Learned estimates of DFT results for known or invented materials

FeBO3 (space group #167), substitutional europium on the iron site; ML-r2SCAN with HSE06 band edges (remark: further charges may be stable); transition level above valence band (0/-1): 3.07 eV